Calculated results with some random noise added

[approximate HSE06] monoclinic HfO2, nearest-neighbor pair of a V_O vacancy and substitutional Al on the Hf sublattice: pair binding energy (Al_Hf(0) + v_O(+2) → Al_Hf–v_O(+2)) = 0.59 eV